Q: What does ML-r2SCAN+rVV10 give for the (021) surface of KAg3TeSe (C2/m)?
A: The VBM depth below vacuum is 4.42 eV.

Q: What does ML-r2SCAN give for a (110)-oriented Y₃Fe₃Cr₂O₁₂ surface (Ia-3d)?
A: The VBM depth below vacuum is 4.57 eV.

Q: What does ML-r2SCAN+rVV10 give for a (100)-oriented BeGeSb₂ surface (I-42d)?
A: The VBM depth below vacuum is 4.73 eV.

Task: estimate the ML-r2SCAN+rVV10 result for a (0001)-oriented AgIn(SeO₃)₂ surface (P6₃/m).
Answer: VBM depth below vacuum 5.71 eV